Values estimated by a neural network for real and hypothetical materials (not simulated directly):

monoclinic In7Ga5S18 (Cm, no. 8) was studied in ML-HSE06, where its estimated band gap equals 2.23 eV.
Within ML-HSEsol, orthorhombic LuZrTaO6 (P212121, no. 19) is found to have an estimated band gap of 5.82 eV.
Within ML-HSE06, trigonal AlB3S6 (P-3c1, no. 165) is found to have an estimated band gap of 2.80 eV.
Within ML-HSE06, KRa2BiO4 (P213) is found to have an estimated band gap of 4.13 eV.
orthorhombic K4TiSn2Te4S4 (Imm2, no. 44) was studied in ML-GW (G0W0@HSE06), where its estimated band gap equals 2.54 eV.
Within ML-HSE06, C14H11EuN2O11 (P-1) is found to have an estimated band gap of 2.51 eV.
Within ML-HSE06, hexagonal BaPtTe (P63/mmc, no. 194) is found to have an estimated band gap of 0.00 eV.
Within ML-HSE06, CsAl11O17 (P63/mmc) is found to have an estimated band gap of 6.50 eV.
monoclinic Rb2(OH)Cl (P21/m, no. 11) was studied in ML-HSE06, where its estimated band gap equals 5.33 eV.
Within ML-HSE06, RbAu(BrO3)4 (P1) is found to have an estimated band gap of 3.67 eV.
triclinic Nb2O(SO3)2 (P-1, no. 2) was studied in ML-HSE06+D3, where its estimated band gap equals 1.34 eV.
trigonal CaGeF6 (P-31c, no. 163) was studied in ML-HSE06, where its estimated band gap equals 9.04 eV.
triclinic C16H10FNOS (P-1, no. 2) was studied in ML-HSE06, where its estimated band gap equals 3.17 eV.
Y16RhHf15O56 (R-3m) was studied in an ML model of an optimally tuned hybrid with spin-orbit coupling, where its estimated band gap equals 2.77 eV.
trigonal ScAlWO6 (P-31c, no. 163) was studied in ML-HSE06, where its estimated band gap equals 4.33 eV.
Be3CdSe4 (Pmn21) was studied in ML-HSE06+D3, where its estimated band gap equals 3.58 eV.
Within ML-HSE06, orthorhombic Zn2InPSe2 (Imm2, no. 44) is found to have an estimated band gap of 1.95 eV.
Within ML-DD-r²SCANH with spin-orbit coupling, Pu2Tl4GeBi2S10 (Amm2) is found to have an estimated band gap of 1.67 eV.
tetragonal Ag2TeCdCl4 (I-42m, no. 121) was studied in ML-HSE06, where its estimated band gap equals 2.14 eV.
Within ML-HSE06, monoclinic Na3ScSb2Te6 (C2/m, no. 12) is found to have an estimated band gap of 1.60 eV.
Within ML-HSE06, monoclinic Tb2O3 (terbium(III) oxide) (C2/c, no. 15) (remark: 4f levels left out) is found to have an estimated band gap of 5.50 eV.
Within ML-DD-r²SCANH with spin-orbit coupling, tetragonal BaAg2SnS4 (I-42m, no. 121) is found to have an estimated band gap of 1.68 eV.
Sr2GaGeS5 (P1) was studied in ML-HSE06, where its estimated band gap equals 2.30 eV.
Within ML-GW (G0W0@HSE06), tetragonal Ag2CdGeTe4 (I-4, no. 82) is found to have an estimated band gap of 0.97 eV.